Machine-learning estimates, not calculations

When the Cl–C complex (Cl_O–C_La) in hexagonal lanthanum oxide is calculated with estimated HSE06 (remark: shallow levels aren't counted), the transition level above valence band (-4/-5) is 5.13 eV. When the Fe–Fe complex (Fe_i–Fe_i) in monoclinic hafnium oxide (P21/c) is calculated with surrogate HSE06, the binding energy (positive if they attract) (Fe_i(+1) + Fe_i(+1) → Fe_i–Fe_i(+2)) is 0.1 eV. We ran ML-predicted HSE06 on the Ti–P complex (Ti_Ga–P_In) in monoclinic IGZO (P2/m) (an ordered alloy) (remark: shallow levels aren't counted) and found that its transition level below conduction band (+3/+1) is 0.47 eV. We ran ML-predicted HSE06 on P on O's site next to Si on Al's site in α-Al2O3 (R-3c) and found that its binding energy (positive if they attract) (P_O(+2) + Si_Al(+1) → P_O–Si_Al(+3)) is -0.22 eV.